Approximate values from a learned model for materials that may not exist (not simulated directly):

Q: What does ML-r2SCAN meta-GGA give for Ga5InSrBa4 (P-6m2)?
A: The interband ε2 (1 eV) is 25.0.

Q: What does ML-r2SCAN meta-GGA give for CaTiGa2O6 (R-3)?
A: The ionic permittivity is 12.4.

Task: estimate the ML-r2SCAN shifted to the HSE06 gap result for YLi2Na2F7 (C2/m).
Answer: birefringence at long wavelengths 0.0090

Task: estimate the ML-r2SCAN meta-GGA result for In7Co4Ca3 (P-3m1).
Answer: interband ε2 (3 eV) 11.1

Task: estimate the ML-r2SCAN meta-GGA result for Pd9In6Sc2Y (P2/c).
Answer: interband ε2 (1.25 eV) 19.1

Task: estimate the ML-r2SCAN meta-GGA result for Mn6AlGePt (R3m).
Answer: permittivity at 633 nm (ε2) 21.4

Q: What does ML-r2SCAN meta-GGA give for GaRh5Y6 (Cmmm)?
A: The absorption of a small sphere in water (400 to 700 nm) is 22.7 μm²/μm³.

Task: estimate the ML-r2SCAN meta-GGA result for Sr6N3H2Br (P-3m1) (temp. 300 K).
Answer: isochoric heat capacity 1.64 MJ/(m³ K)

Task: estimate the ML-r2SCAN meta-GGA result for Mn3Ta2Hf (P4/mmm).
Answer: magnetisation 0.078 T

Task: estimate the ML-GGA-PBEsol result for MoRh7Ca24O48 (Cm).
Answer: largest atomic moment 0.89 μB

Q: What does ML-r2SCAN meta-GGA give for BiLiO2 (P21/c)?
A: The highest phonon frequency is 666 cm-1.

Task: estimate the ML-r2SCAN + SOC result for As2H20C15O6 (R3).
Answer: valence spin splitting coefficient α 0.0782 eV Å

Q: What does ML-r2SCAN meta-GGA give for PtYAs (P-62m)?
A: The isochoric specific heat at 298 K is 0.200 J/(g K).

Task: estimate the ML-r2SCAN meta-GGA result for Ga2Pt3TlY2 (P3m1).
Answer: Debye temperature 237 K

Task: estimate the ML-r2SCAN meta-GGA result for Rh2CuSi (P21/m).
Answer: absorption of a small sphere in water (400 to 700 nm) 17.1 μm²/μm³

Task: estimate the ML-r2SCAN and r2SCAN+rVV10 result for Tl2HgI4 (P4/m).
Answer: highest polar longitudinal frequency 154 cm-1

Task: estimate the ML-r2SCANh result for AgScSi (P1).
Answer: density 5.59 g/cm³

Q: What does ML-r2SCAN meta-GGA give for Sn3Nb4 (C2/c)?
A: The cohesive energy is 5.24 eV/atom.

Task: estimate the ML-r2SCAN shifted to the HSE06 gap result for Rb2Ba(CO3)2 (R-3m).
Answer: refractive index at 589 nm 1.60

Task: estimate the ML-r2SCAN+rVV10 result for MgSc4Sb5 (Immm).
Answer: highest plasma frequency 3.10 eV

Q: What does ML-r2SCAN+rVV10 give for Sb(0001)/ZrO2(101) (tetragonal zirconia type)?
A: The spacing is 2.69 Å.

Task: estimate the ML-r2SCAN meta-GGA result for V2TiO7 (P21/c).
Answer: net magnetic moment 0.000 μB per atom

Task: estimate the ML-r2SCAN meta-GGA result for ScMnGa5 (P4/mmm).
Answer: resistivity times mean free path 18.7 ×10⁻¹⁶ Ω m²

Q: What does ML-r2SCAN+rVV10 give for P-43n Ag3PO4(100) on R-3m BaGeF6(01-12)?
A: The shortest distance across is 2.38 Å.